Rough figures, taken from calculations and perturbed at random

[approximate r2SCAN] GeO2 (P3121), beryllium migration by the interstitial mechanism, α-quartz, charge +2: energy barrier for diffusion (excluding formation) (along [0 0 1]) = 0.51 eV